- In<sub>0.25</sub>Al<sub>0.75</sub>As<sub>0.8125</sub>P<sub>0.1875</sub>–GaAs<sub>1−x</sub>P<sub>x</sub> (x = 0.5625) heterointerface on a (110) GaAs substrate: ML-HSE06 + SOC (remark: this method failed a lab check) E<sub>c</sub>(GaAs<sub>0.4375</sub>P<sub>0.5625</sub>) - E<sub>c</sub>(In<sub>0.25</sub>Al<sub>0.75</sub>As<sub>0.8125</sub>P<sub>0.1875</sub>) 0.10 eV
- rhombohedral Na<sub>2</sub>CsP<sub>11</sub> (#155), Si<sub>P</sub>: ML-HSE06 hybrid DFT (remark: further charges may be stable) E(+1/0) - E<sub>VBM</sub> 0.62 eV
- monoclinic Mo<sub>5</sub>Bi<sub>14</sub>O<sub>36</sub> (#5), H<sub>i</sub>: ML-r²SCAN with HSE06 band edges (remark: further charges may be stable) E(0/−1) - E<sub>VBM</sub> 3.22 eV
- tetragonal LaRh<sub>2</sub>GeBi (001) (#129): ML-r2SCAN meta-GGA WF 3.65 eV
- stack with Yb oxide between amorphous SiO<sub>2</sub> and amorphous HfO<sub>2</sub>: ML-r2SCAN meta-GGA (remark: a learned potential made the glass; this method failed a lab check; the HfO2 is largely crystalline) V<sub>t</sub> shift -0.253 V
- Hg0.375Zn0.625S0.625Se0.375/AlAs0.8125P0.1875 on ZnSe(110): ML-HSE06 + SOC (remark: this method failed a lab check) E<sub>v</sub>(Hg<sub>0.375</sub>Zn<sub>0.625</sub>S<sub>0.625</sub>Se<sub>0.375</sub>) - E<sub>v</sub>(AlAs<sub>0.8125</sub>P<sub>0.1875</sub>) -0.38 eV
- monoclinic AlGa<sub>3</sub>N<sub>4</sub> (#6), Si<sub>Al</sub>: an ML model of the study of a defect (r²SCAN, against HSE06's band edges, with one trapped carrier's self-interaction removed) (remark: further charges may be stable) defect formation energy at mid-gap under the most favorable growth conditions -0.42 eV
- hexagonal Cu<sub>8</sub>Zr<sub>3</sub>La (#191): ML-r2SCAN meta-GGA rigidity modulus 40.4 GPa
- orthorhombic AlRu<sub>3</sub>Ti<sub>4</sub> (#47): ML-r2SCAN meta-GGA estimated band gap 0.00 eV
- largely disordered AlHf/a-ZrO<sub>2</sub>: ML-r2SCAN meta-GGA (remark: a learned potential made the glass; this method failed a lab check) effective work function of the metal on the dielectric 3.66 eV
- GdYO2Br2 (P4mm): ML-r²SCAN+rVV10 formation energy -3.25 eV per atom
- Im-3m Ta(110) on R3m Sb2TeSe2(0001), fit 2: ML-r²SCAN+rVV10 with HSE06 band edges (remark: this method failed a lab check) n-type SBH -0.12 eV
- crystalline Re/a-HfO<sub>2</sub>, with 7 interfacial O atoms per nm²: ML-r2SCAN meta-GGA (remark: a learned potential made the glass; this method failed a lab check) effective work function of the metal on the dielectric 4.95 eV
- monoclinic Rh<sub>4</sub>Pd<sub>2</sub>Si<sub>3</sub> (#12): ML-r2SCAN meta-GGA bulk modulus 209 GPa
- triclinic HgNiRb<sub>2</sub>K<sub>2</sub>F<sub>11</sub> (#2): ML-r2SCAN meta-GGA hole effective mass 11.9 mₑ
- rhombohedral RhK<sub>9</sub>Si<sub>6</sub>O<sub>18</sub> (#161): ML-r²SCAN+rVV10 rigidity modulus 32.7 GPa
- monolayer α-In<sub>2</sub>Se<sub>3</sub> (tetrahedral In down)/Os(0001): ML-r²SCAN+rVV10 energy per unit area to separate the interface into unrelaxed slabs 2.60 J m-2
- monoclinic Y<sub>6</sub>C<sub>3</sub>S (103) (#11): ML-r2SCAN meta-GGA WF 2.92 eV
- a-Se<sub>0.47</sub>Sb<sub>0.38</sub>In<sub>0.1</sub>As<sub>0.05</sub>: ML-r²SCAN+rVV10 (remark: a learned potential made the glass) E<sub>form</sub> -0.20 eV per atom
- orthorhombic AlIn<sub>2</sub> (#65): ML-r2SCAN meta-GGA formation energy 0.11 eV per atom
- tetragonal YCuTe<sub>4</sub> (#125): ML-r²SCAN+rVV10 estimated band gap 0.00 eV
- hexagonal BaAg<sub>5</sub>(11-21)/orthorhombic Si<sub>2</sub>N<sub>2</sub>O(010): ML-r²SCAN+rVV10 with HSE06 band edges (remark: this method failed a lab check) n-type SBH 4.03 eV
- R-3m Pt3Te4(0001) on Fm-3m Cs2ZrCl6(111): ML-r²SCAN+rVV10 with HSE06 band edges (remark: this method failed a lab check) n-type SBH 1.76 eV
- rhombohedral Tl<sub>5</sub>I<sub>2</sub>BrF<sub>2</sub> (#160): ML-r²SCAN+rVV10 hole effective mass 0.74 mₑ
- a-AlNbO<sub>4</sub> gate dielectric on Ge: ML-r²SCAN with hybrid band edges (remark: a learned potential made the glass; this method failed a lab check) conduction band discontinuity (barrier for electrons) 1.58 eV
- orthorhombic Bi<sub>4</sub>RhRuBa<sub>2</sub> (#38): ML-r²SCAN+rVV10 bulk modulus 56 GPa
- La5Zn9Ag4Au (Pnma): ML-r2SCAN meta-GGA estimated band gap 0.00 eV
- monolayer BiOCl/ZrSiSe: ML-r²SCAN+rVV10 with HSE06 band edges (remark: this method failed a lab check) n-type SBH 0.22 eV
- monoclinic lithium metathiogermanate (#15): ML-r2SCAN meta-GGA (remark: without LO-TO splitting) maximum zone-center phonon frequency (no LO-TO splitting) 403 1/cm
- a-S<sub>0.73</sub>Ge<sub>0.15</sub>Sb<sub>0.12</sub>: ML-r2SCAN meta-GGA (remark: a learned potential made the glass) zero-frequency dielectric constant 8.5
- Ag8Hg4Si3TcSe16 (Cm), (021) surface: ML-r²SCAN+rVV10 surface energy γ 0.38 J m-2
- hexagonal zirconium (#191), single titanium impurity atom: ML-r2SCAN meta-GGA impurity solution energy relative to its pure element 0.26 eV